A fitted model's guesses for possibly hypothetical materials (not first-principles results)

ML-r2SCAN predicts that BaIn2HgTe5 (space group Amm2) has a static dielectric constant of 18.